Estimated by a model fitted to DFT

{"formula": "silicon", "case": "nearest-neighbour configuration of the Cu interstitial and the Cu_i defect", "xc": "estimated HSE06", "remark": "shallow levels aren't counted", "transition level above valence band (+2/+1) [eV]": 0.55}
{"formula": "α-Al2O3", "sg": "R-3c", "case": "single Fe atom replacing Al and a single Al vacancy on neighbouring sites", "xc": "ML-HSE06", "energy released by the reaction Fe_Al(0) + v_Al(0) → Fe_Al–v_Al(0) [eV]": 1.02}
{"formula": "wurtzite GaN", "case": "Hf occupying one Ga site in the first coordination shell of Sb occupying one Ga site", "xc": "estimated HSE06", "remark": "shallow levels aren't counted", "transition level above valence band (+2/+1) [eV]": 2.96}
{"formula": "beta-SiC", "case": "F at a Si site paired with interstitial Fe", "xc": "estimated HSE06", "remark": "shallow levels aren't counted", "thermodynamic +2/+1 level above the valence band [eV]": 0.76}
{"formula": "alpha-quartz SiO2", "sg": "P3221", "case": "substitutional Fe on the Si site as a nearest neighbour of the K_i defect", "xc": "estimated HSE06", "binding energy (positive if they attract) (Fe_Si(0) + K_i(+1) → Fe_Si–K_i(+1)) [eV]": 0.38}
{"formula": "baddeleyite (ZrO2)", "case": "complex of the O interstitial and Ca at a site normally held by Zr at nearest-neighbour separation", "xc": "surrogate HSE06", "complex binding energy for total charge 0 [eV]": 1.4}
{"formula": "monoclinic HfO2", "sg": "P21/c", "case": "B substituting for Hf directly beside the W_Hf substitutional defect", "xc": "surrogate HSE06", "remark": "shallow levels aren't counted", "location of ε(0/-1) above the valence band edge [eV]": 3.89}
{"formula": "HfZrO4", "sg": "Pc", "case": "Al-on-Hf substitution immediately neighbouring a single B atom replacing Hf, an ordered alloy", "xc": "ML-predicted HSE06", "binding energy of the complex formed via Al_Hf(0) + B_Hf(+1) → Al_Hf–B_Hf(+1) [eV]": 1.33}
{"formula": "bixbyite In₂O₃", "sg": "Ia3̄", "case": "defect pair of a vanadium interstitial defect and a S-for-O substitution", "xc": "estimated HSE06", "binding energy (positive if they attract) (Fermi level at the host's own trapped hole's level) [eV]": -3.86}
{"formula": "2H-MoS2", "case": "Ag_Mo-V_S complex", "xc": "ML-estimated HSE06", "complex binding energy for total charge -1 [eV]": 1.6}
{"formula": "β-Ga2O3", "case": "Se substituting for O paired with a Ga atom at an interstitial site", "xc": "ML-HSE06", "remark": "shallow levels aren't counted", "+3/+1 level, VBM-referenced [eV]": 3.58}
{"formula": "HfSiO4", "sg": "I41/amd", "case": "+1 state of diffusing Ti interstitials, zircon-type", "xc": "surrogate HSE06", "energy barrier for diffusion (excluding formation) [eV]": 0.68}